Source of all values: a machine-learned model estimating the named method's output, not calculations or measurements. Some random noise has been added.

The ML-estimated r2SCAN number for the interfacial work of separation of a layer of Y(0001) on a substrate of MgO(001) (rock salt type) with 1.25 ML of O sandwiched between them (remark: not checked against measurements) is 0.7 J/m2.
Note on diamond-cubic Ge (Fd-3m) containing the Nb_i defect attached to the vacancy-centred B3V cluster: interstitial trapping energy (energy before capture minus energy after, neutral charge states throughout) with ML-estimated HSE06 is 4.7 eV.
Next is an overlayer of Al₃Sc(111) on TiSi(001) (FeB type) with 2.1 atoms/nm² of C at the buried interface (remark: not checked against measurements), where ML-estimated r2SCAN puts the work of separation after relaxation at 2.3 J/m2.
We consider interstitial Ag sitting between the PtIn₂ film and the Si(001) surface (remark: an idealized interface), for which the ML-estimated r2SCAN segregation energy (dopant energy at the best interface site minus that inside the semiconductor) is -2.46 eV.
Method: ML-estimated r2SCAN; property: bulk-to-interface transfer energy (dopant energy at the best interface site minus that in the semiconductor); structure: Sb on the Ge sublattice at the Ga/Ge(001) interface (remark: an idealized interface); value: -0.9 eV.
In ML-estimated r²SCAN+rVV10, the relaxed separation work associated with the Pt(111)/Ni₂B(101) (CuAl2 type) junction incorporating C at 3.1 atoms per nm² (remark: this method has passed no lab check, and failed one on pairs that react) is 4.0 J/m2.
ML-estimated r2SCAN puts the segregation energy per atom (most stable interface position minus a position inside the semiconductor) for Cr at an interstitial site at an interface site in the Ir/Si(110) stack (remark: an idealized interface) at -1.7 eV.
The entry for oxygen at an interstitial site adjacent to an oxygen dopant on a germanium site in zinc-blende Si₀.₅Ge₀.₅ (an ordered alloy) records the ML-estimated HSE06 pairing energy (neutral defects, positive means attraction) as 2.7 eV.
In the ML-estimated r²SCAN+rVV10 description of Re(0001) bonded to MgO(110) (rock salt type) with 4.6e14 Zr atoms per square centimetre in between (remark: this method failed a lab check: a work of adhesion's change between two substrates), the relaxed work of separation is about 2.5 J/m2.
The value we adopt for the ML-estimated r²SCAN+rVV10 relaxed separation work of the Au(111)/B-terminated ReB₂(0001) (rhenium diboride type) boundary decorated with H at a coverage of 0.14 ML (remark: this method has passed no lab check, and failed one on pairs that react) is 1.36 J/m2.
The ML-estimated r²SCAN+rVV10 functional places the relaxed separation energy per unit area for SiO₂(001) (α-cristobalite structure) coated with Pt(111), with 0.80 ML of H at the boundary (remark: this method failed a lab check: a work of adhesion's change between two substrates) at about 1.36 J/m2.
For a vacancy of Si next to Co on N's site in Si2N2O (Cmc21), the ML-estimated HSE06 pair binding energy (energy cost of separating the pair) for neutral defects is 6.9 eV.
[ML-estimated HSE06] The total cluster binding energy for the vacancy-centred TeSn3V cluster in α-Ge (remark: all defects neutral) is 3.8 eV.
We consider a Sn–Ga defect pair (SnSi–GaSi) in zinc-blende SiGe (No. 216, atomically ordered alloy), for which the ML-estimated HSE06 binding energy (positive if they attract) (between neutral defects) is 0.6 eV.
This section concerns interstitial Al at an interface site in the ZrCu₅ (relaxed from COD 1524372)/Si(111) stack (remark: an idealized interface), whose interface segregation energy (lowest-energy interface site minus semiconductor bulk site) in ML-estimated r2SCAN is -2.8 eV.
If ML-estimated HSE06 is used for Al on Si's site next to La on Si's site in diamond cubic Si (Fd-3m), the resulting binding energy (positive if they attract) (between neutral defects) is 1.07 eV.
